Estimated by a model fitted to DFT

MnSe (100) deposited on Bi2GeO5 (100) by surrogate r²SCAN+rVV10 -> interfacial work of separation 1.21 J/m²
I4/mmm WSi2(110) on I41/a SrWO4(112) by surrogate r²SCAN+rVV10 (remark: this method failed a lab check: work of separation) -> interfacial work of separation 1.01 J/m²
PtGe (011) deposited on ZrTe2 (0001) by surrogate r²SCAN+rVV10 -> interfacial work of separation 0.57 J/m²
Al (001)/diamond-type C (001) interface by surrogate r²SCAN+rVV10 (remark: this method failed its lab check) -> interfacial work of separation 2.72 J/m²
NbPd3 (001) deposited on MgAl2O4 (100) by surrogate r²SCAN+rVV10 (remark: this method failed a lab check: work of separation) -> interfacial work of separation 3.21 J/m²
Fe (100) deposited on rhombohedral Ga2O3 (01-12) by surrogate r²SCAN+rVV10 (remark: this method failed a lab check: work of separation) -> interfacial work of separation 1.89 J/m²
TiCoSb (110) deposited on SrBiO3 (10-1) by surrogate r²SCAN+rVV10 -> interfacial work of separation 3.53 J/m²
BaZrO3 (100) deposited on Cu2CdSiTe4 (001) by surrogate r²SCAN+rVV10 -> interfacial work of separation 0.83 J/m²
MoSi2 (001) deposited on PdS (110) by surrogate r²SCAN+rVV10 (remark: this method failed a lab check: work of separation) -> interfacial work of separation 1.84 J/m²
R-3m LiPb(11-20) on Fm-3m Co2MnSi(111) by surrogate r²SCAN+rVV10 -> interfacial work of separation 2.39 J/m²
I41/amd YSi2(001) on Pnma CuSbS2(001) by surrogate r²SCAN+rVV10 (remark: this method failed a lab check: work of separation) -> interfacial work of separation 0.92 J/m²
Ag (111) deposited on NiB (111) by surrogate r²SCAN+rVV10 -> interfacial work of separation 2.34 J/m²
Re (0001)/KTaO3 (110) interface by surrogate r²SCAN+rVV10 (remark: this method failed a lab check: a work of adhesion's change between two substrates) -> interfacial work of separation 0.93 J/m²
LaSn3 (100) deposited on Sn (101) by surrogate r²SCAN+rVV10 -> interfacial work of separation 1.36 J/m²
TaSb2 (001) deposited on TeO3 (10-11) by surrogate r²SCAN+rVV10 (remark: this method failed a lab check: work of separation) -> interfacial work of separation 5.57 J/m²
CoAl (110) deposited on t-ZrO2 (001) by surrogate r²SCAN+rVV10 (remark: this method failed a lab check: work of separation) -> interfacial work of separation 1.35 J/m²
cubic BN (100) deposited on ZrOS (100) by surrogate r²SCAN+rVV10 -> interfacial work of separation 2.63 J/m²
DyH2 (111) deposited on ZrS2 (0001) by surrogate r²SCAN+rVV10 (remark: this method failed a lab check: work of separation) -> interfacial work of separation 1.67 J/m²
LaS (100) deposited on LiI (110) by surrogate r²SCAN+rVV10 (remark: this method failed a lab check: work of separation) -> interfacial work of separation 0.43 J/m²
P63/mmc Os(10-11) on Pm-3m BaMoO3(111) by surrogate r²SCAN+rVV10 -> interfacial work of separation 4.22 J/m²
Rb2TeCl6 (100) deposited on NaF (100) by surrogate r²SCAN+rVV10 -> interfacial work of separation 0.18 J/m²
LaTaO4 (100) deposited on ZnSe (110) by surrogate r²SCAN+rVV10 -> interfacial work of separation 0.77 J/m²
AlInN2 (010) [wurtzite (10-10)] deposited on CdP2 (010) by surrogate r²SCAN+rVV10 -> interfacial work of separation 1.11 J/m²
Pd2B (010) deposited on KO (110) by surrogate r²SCAN+rVV10 (remark: this method failed a lab check: work of separation) -> interfacial work of separation 1.21 J/m²
CoGe (001) deposited on Ge4As2Te7 (0001) by surrogate r²SCAN+rVV10 (remark: this method failed a lab check: work of separation) -> interfacial work of separation 1.52 J/m²
SrSn (010) deposited on Zr (10-10) by surrogate r²SCAN+rVV10 -> interfacial work of separation 1.77 J/m²
Pm-3m LaPb3(111) on R-3m BaSiF6(11-20) by surrogate r²SCAN+rVV10 (remark: this method failed a lab check: work of separation) -> interfacial work of separation 0.46 J/m²
TiRu (100) deposited on Hf3AlN (001) by surrogate r²SCAN+rVV10 -> interfacial work of separation 5.26 J/m²
CoSn2 (100) deposited on ZnO (0001)A by surrogate r²SCAN+rVV10 (remark: this method failed a lab check: work of separation) -> interfacial work of separation 1.76 J/m²
HfB12 (100) deposited on TiGa3 (001) by surrogate r²SCAN+rVV10 -> interfacial work of separation 3.82 J/m²
Gd2BiO2 (103) deposited on SrN6 (001) by surrogate r²SCAN+rVV10 (remark: this method failed a lab check: work of separation) -> interfacial work of separation 0.75 J/m²
cubic HfO2 (110) deposited on CaHBr (001) by surrogate r²SCAN+rVV10 -> interfacial work of separation 0.3 J/m²